Predictions of a model fitted to DFT for possibly hypothetical materials.

When KRhO2 (R-3m) is calculated with ML-r²SCAN, quasi-harmonic to first order, the r²SCAN orientation-averaged coefficient of linear thermal expansion at 300 K is 10.4 ×10⁻⁶ K⁻¹.